# ML estimates

Compound	Space group	Case	Functional	Ionization potential (IP) [eV]
monoclinic TlCd2O2(GaO3)	P2/m, No. 10	(111) surface plane	ML-r2SCAN	6.08
(10-3) monoclinic CaCuGeO4·H2O surface	P21/c, No. 14	-	ML-r2SCAN	5.46